Machine-learning estimates, not calculations

- cubic Li2AgSb (100) on a tetragonal SnO2 (110) substrate: surrogate r2SCAN+rVV10 work of separation 1.59 J/m²
- tetragonal InBi (102) on an orthorhombic Ca2Ge (001) substrate: surrogate r2SCAN+rVV10 (remark: this method failed a lab check: work of separation) work of separation 1.07 J/m²
- Ta (110) on top of Y2Si2O7 (111): surrogate r2SCAN+rVV10 (remark: this method failed a lab check: a work of adhesion's change between two substrates) work of separation 1.44 J/m²
- Pm-3m TmIn3(110) on Fm-3m Pd(111): surrogate r2SCAN+rVV10 work of separation 3.39 J/m²
- P3121 BeF2(10-11) on Fm-3m Mg2Sn(110): surrogate r2SCAN+rVV10 work of separation 0.82 J/m²
- rhombohedral KLaTe2 (0001) on a rhombohedral RbDyS2 (0001) substrate: surrogate r2SCAN+rVV10 work of separation 0.75 J/m²
- cubic Ag (110) on a tetragonal BaTe2 (112) substrate: surrogate r2SCAN+rVV10 (remark: this method failed a lab check: work of separation) work of separation 1.01 J/m²
- hexagonal TaB2 (10-11) on a trigonal TiSe2 (0001) substrate: surrogate r2SCAN+rVV10 work of separation 0.68 J/m²
- rhombohedral TeO3 (0001) on an orthorhombic PbO (100) substrate: surrogate r2SCAN+rVV10 work of separation 1.23 J/m²
- tetragonal Pt2Si (101) on a trigonal ZrSe2 (0001) substrate: surrogate r2SCAN+rVV10 (remark: this method failed a lab check: work of separation) work of separation 0.73 J/m²
- cubic TbTe (100) on a hexagonal V2GaC (0001) substrate: surrogate r2SCAN+rVV10 work of separation 2.34 J/m²
- C2/m NiPS3(001) on P-3m1 Mg3Nb6O11(0001): surrogate r2SCAN+rVV10 work of separation 1.1 J/m²
- cubic KMgH3 (110) on a cubic MgSe (100) substrate: surrogate r2SCAN+rVV10 work of separation 0.68 J/m²
- cubic Fe4N (111) on a W (110) [Im-3m] substrate: surrogate r2SCAN+rVV10 work of separation 5.44 J/m²
- Pd (111) on top of TaN-terminated Ta2N (10−11): surrogate r2SCAN+rVV10 (remark: this method has passed no lab check, and failed one on pairs that react) work of separation 3.74 J/m²
- orthorhombic MoGe2 (101) on an orthorhombic NiGe (001) substrate: surrogate r2SCAN+rVV10 work of separation 3.2 J/m²